According to ML-r2SCAN+rVV10, Ti(0001) on WSi-ended W5Si3(110) (W5Si3 structure) (remark: this method failed a lab check) has a Young contact angle θ_Y of 9 degrees.
At the ML-r2SCAN+rVV10 level, Pt(111) on Nb2C(0001) (anti-CdI2 structure) (remark: this method failed a lab check) shows a Young contact angle θ_Y of 0 degrees.
At the ML-r2SCAN+rVV10 level, NiAl(110) on X2 oxyorthosilicate-type Y2SiO5(−111) (remark: this method failed a lab check) shows a Young contact angle θ_Y of 116 degrees.
At the ML-r2SCAN+rVV10 level, CuZn(110) on BeO(10−10) (wurtzite structure) (remark: this method failed a lab check) shows a Young contact angle θ_Y of 132 degrees.